## amorphous SiO₂/HfO₂ stack with an oxide layer whose cations are 50% protactinium and 50% tantalum at a combined areal density of 3.6×10¹⁴ cm⁻²
ML-DFT-r2SCAN results
remark: a learned potential made the glass; this method failed a lab check; the HfO2 is largely crystalline
threshold voltage shift: -0.208 V